Estimated by a model fitted to DFT

We ran ML-predicted r2SCAN+rVV10 on Ba2HfS4(001) (I4/mmm) grown on cadmium oxide (100) (Fm-3m) and found that its work of separation W_sep is 0.6 J m-2.
When calcium selenide (100) (Fm-3m) grown on gallium antimonide (100) (F-43m) is calculated with ML-predicted r2SCAN+rVV10, the work of separation W_sep is 0.69 J m-2.
When hafnium digermanide (021) (Cmcm) grown on PtSn(10-10) (P63/mmc) is calculated with ML-predicted r2SCAN+rVV10, the work of separation W_sep is 1.53 J m-2.
We ran ML-predicted r2SCAN+rVV10 on diniobium carbide (100) (Pnma) grown on Ir4Si5(001) (P21/m) and found that its work of separation W_sep is 4.24 J m-2.
When I4/mcm Ta5Si3(101) on Pm-3m TiRe(110) is calculated with ML-predicted r2SCAN+rVV10, the work of separation W_sep is 4.78 J m-2.
When titanium diboride (0001) (P6/mmm) grown on SrCaGe(001) (Pnma) is calculated with ML-predicted r2SCAN+rVV10 (remark: this method failed a lab check: work of separation), the work of separation W_sep is 2.18 J m-2.
We ran ML-predicted r2SCAN+rVV10 on lanthanum(0001) (P63/mmc) grown on strontium fluoride (111) (Fm-3m) (remark: this method failed a lab check: work of separation) and found that its work of separation W_sep is 0.63 J m-2.
When barium titanate (100) (Amm2) grown on Cu2HgGeS4(001) (I-42m) is calculated with ML-predicted r2SCAN+rVV10, the work of separation W_sep is 0.89 J m-2.
We ran ML-predicted r2SCAN+rVV10 on Cmc21 MoP2(010) on C2/m TaSb2(001) and found that its work of separation W_sep is 2.29 J m-2.
We ran ML-predicted r2SCAN+rVV10 on P21/c MoO2(10-1) on R-3m Sr3V2O8(0001) (remark: this method failed a lab check: work of separation) and found that its work of separation W_sep is 0.75 J m-2.
We ran ML-predicted r2SCAN+rVV10 on Sr(111) on SiC(110) (zinc blende structure) (remark: this method failed its lab check) and found that its work of separation W_sep is 2.01 J m-2.
When Fm-3m NbN(100) on P4/nmm BiOBr(001) is calculated with ML-predicted r2SCAN+rVV10 (remark: this method failed a lab check: work of separation), the work of separation W_sep is 0.58 J m-2.
When tantalum triselenide (001) (P21/m) grown on gallium nitride (10-10) (P63mc) is calculated with ML-predicted r2SCAN+rVV10 (remark: this method failed a lab check: work of separation), the work of separation W_sep is 0.59 J m-2.
We ran ML-predicted r2SCAN+rVV10 on iridium oxide (100) (P42/mnm) grown on BaPd(010) (Cmcm) and found that its work of separation W_sep is 2.48 J m-2.
When K(110) on Mo2N(101) (anti-anatase structure) is calculated with ML-predicted r2SCAN+rVV10 (remark: this method has passed no lab check, and failed one on pairs that react), the work of separation W_sep is 1.37 J m-2.
When KLaO2(10-14) (R-3m) grown on NaScO2(0001) (R-3m) is calculated with ML-predicted r2SCAN+rVV10, the work of separation W_sep is 0.68 J m-2.